# Approximate values from a learned model for possibly hypothetical materials

| formula | space group | system | theory | surface energy [J/m²] |
|---|---|---|---|---|
| Sr2ZnHf2O7 (strontium zinc hafnium oxide) | P-421m | (201) facet | ML-r2SCAN | 1.17 |
| Zr2OsSi2 | Fm-3m | (211) surface | ML-r2SCAN | 1.93 |
| LiFe3Co2Ru2 intermetallic | Im-3m | (100) facet | ML-r2SCAN | 2.19 |
| Pd5Cu2Sn | Pbam | (100) surface | ML-r2SCAN | 1.56 |
| Ba2B10O17(131) surface | P-1 | - | ML-r2SCAN | 0.55 |
| Lu(OH)3(40-41) surface | R-3 | - | ML-r2SCAN | 0.56 |
| Al8V7O28(NO4) | I-42m | (110) surface | ML-r2SCAN | 0.79 |
| ZrZnCu14Si (zirconium zinc copper silicide) | P-3m1 | (0001) facet | ML-PBEsol | 1.50 |
| KCu4Au4 intermetallic | Cmmm | (131) facet | ML-r2SCAN+rVV10 | 1.02 |
| Sc2Mg intermetallic | I4/mmm | (213) facet | ML-r2SCAN | 1.20 |
| Si7Se12S2(110) surface | I-4 | - | ML-r2SCAN | 0.13 |
| Ni2C3 (nickel carbide) | C2/m | (001) facet | ML-r2SCAN | 1.20 |